Estimated by a model fitted to DFT

Crystal	Functional	Remark	Work of separation W_sep [J/m^2]
Pm-3n Nb3Sn(100) on P-3m1 Ag2BaS2(0001)	surrogate r2SCAN+rVV10	this method failed a lab check: work of separation	2.07
film of orthorhombic SrZrO₃(001) on PtP₂(110)	surrogate r2SCAN+rVV10	-	1.43